C₂₄H₂₈N₄O₄ [P1̄] by ML-r2SCAN+rVV10 => E_form -0.18 eV per atom
intermetallic Pt₃CuSn [C2/c] by ML-r2SCAN meta-GGA => E_form -0.31 eV per atom
(PO₂)₈VSb₇F₄₈ [Immm] by ML-optB86b-vdW => E_form -2.42 eV per atom
zirconium copper hydride (ZrCuH) [P4/nmm] by ML-r2SCAN meta-GGA => E_form -0.35 eV per atom
aluminum gallium nitride (AlGa₃₅N₃₆) [P3m1] by ML-r2SCANh => E_form -0.70 eV per atom
intermetallic Hf₅Mn₄Ag [P4/mmm] by ML-r2SCAN meta-GGA => E_form -0.03 eV per atom
lanthanum nickel carbide (La₂NiC) [Cmcm] by ML-r2SCAN meta-GGA => E_form -0.17 eV per atom
copper manganese chromium sulfide (CuMnCrS₄) [P3̄m1] by ML-r2SCAN meta-GGA => E_form -0.80 eV per atom
Sc₂SiSe [I4₁/amd] by ML-r2SCAN+rVV10 => E_form -1.36 eV per atom
intermetallic YRhAu₂ [Cmcm] by ML-r2SCAN meta-GGA => E_form -0.69 eV per atom
ScZr2As [Cmcm] by ML-r2SCAN meta-GGA => E_form -0.82 eV per atom
BeAlCrSe4 [Imma] by ML-r2SCAN meta-GGA => E_form -0.90 eV per atom
La2Mg2Te5 [P42/nmc] by ML-r2SCAN meta-GGA => E_form -1.43 eV per atom
Cs2ZrSb4MoO12 [Fm-3m] by ML-r2SCAN meta-GGA => E_form -1.95 eV per atom
intermetallic Sr₂Sn [Pnma] by ML-optB86b-vdW => E_form -0.69 eV per atom
NaY(PO4)F [C2/m] by ML-r2SCAN meta-GGA => E_form -3.23 eV per atom